Estimated by a model fitted to DFT

Within ML-predicted r²SCAN+rVV10, P-6m2 NbN(10-12) on top of C2/m Ni3Sn4(001) is found to have a work per unit area to separate the interface into two free surfaces of 3.4 J/m². P6422 TaSi2(0001) on top of R-3 NaBiO3(0001) was studied in ML-predicted r²SCAN+rVV10 (remark: this method failed a lab check: work of separation), where its work per unit area to separate the interface into two free surfaces equals 4.6 J/m².